Output of a DFT surrogate for known or invented materials (not first-principles results):

## amorphous Si52Sr35Y13 oxide
ML-r2SCAN meta-GGA results
remark: a learned potential made the glass
per-atom formation energy: -3.2 eV atom⁻¹